Estimates, from a fitted model

# ML-estimated total thermal conductivity [W/(m K)]; ML-estimated atomic volume [Å³ per atom]; ML-estimated formation enthalpy [eV/at.]
TiGaSb, 19, 19.2, -0.50
BeAl1.97Cr0.03O4, 27, 8.2, -3.41
Yb$_3$AlO$_6$, 4.3, 12.4, -3.69
V$_{0.8}$Mo$_{0.2}$Si$_2$, 16, 12.9, -0.41
Ti$_4$SiTe$_4$ (Pbam), 1.2, 23, -0.84
Li$_2$Ti$_{0.04}$Zr$_{0.96}$TeO$_6$, 4.2, 10.6, -2.38
KMnIn, 2.7, 29, -0.09
MgNi$_2$Bi$_{3.8}$Sb$_{0.2}$, 12, 23, -0.15